All values below are estimates from a machine-learned model of what the named method would give, not calculations or measurements. Some random noise has been added.

Property: relaxed separation work (lower of the values for leaving the impurity on the film or on the substrate); system: Re(0001) deposited over a sheet density of 7.0e14 C atoms per cm² on Ta-ended CuAl2-type Ta2B(001) (remark: this method has passed no lab check, and failed one on pairs that react); ML-r2SCAN+rVV10 value: 5.03 J/m².
Density functional theory with ML-HSE06 puts the pair binding energy (energy of the isolated neutral defects minus that of the neutral pair) for Ag on the Ga sublattice and Au on the Ga sublattice side by side in GaN at about 1.3 eV.
We report the ML-HSE06 neutral-pair binding energy for a vacancy on the B sublattice in the first coordination shell of Cr occupying one B site in BN (P63/mmc) as 3.25 eV.
The value we adopt for the ML-HSE06 sequential binding energy (energy with which the preformed neutral cluster holds one further neutral interstitial) of one Pd atom in an interstitial position held at the dopant-decorated vacancy As2V in Si is 3.28 eV.
